Estimates, from a fitted model

Columns: ML-estimated bandgap [eV]; ML-estimated Young modulus [GPa]; ML-estimated mean atomic volume [Å³ per atom]
KGeI3 (R3m): 1.77 16.0 40.6
Zn₀.₃₉Mg₀.₆₁Se: 3.53 54 24.6
PrZr₆N₉: 1.70 291 12.69
Sn0.97Al0.03O2: 3.91 260 11.76
KGd2VO6: 3.27 101 14.68
K₀.₂₅Rb₀.₇₅Ta₃CuO₉: 2.43 192 12.89
NdBiMo₂O₉: 2.92 87 14.65
CsIrBr₄: 2.06 16.7 33.2
Tl₆S(TeO₅)₂: 3.11 28.0 19.33
BaS0.75Se2.25: 1.90 48.4 27.6
KLaP₂Te₆: 1.39 26.8 33.1
RbErZn0.94Cd0.06Te3: 1.74 34.4 33.7
ErAgTe₀.₀₈Se₁.₉₂: 1.71 63 24.4
La3ScSe6: 1.14 78 26.2
FeCo₄O₅: 2.72 165 9.86
SrZnGeTe₄ (Ama2): 0.97 36.5 32.2
BaSn₀.₉Fe₀.₁S₃: 1.59 53 25.9
Ge₄Te₂.₉₄SeO₀.₀₆: 0.65 48.7 26.3
Tl2PAgO4: 3.20 30.6 17.06
AgAl₀.₈₇Ga₀.₁₃Te₂: 2.06 46.0 29.6
Eu₂.₉₅Pb₀.₀₅Bi₄S₉: 1.08 62 25.8
Mg3Al2P4: 2.11 98 20.2
Sr₃Sc₂O₅Cl₂: 5.31 116 16.59
HgOF: 2.58 53 14.15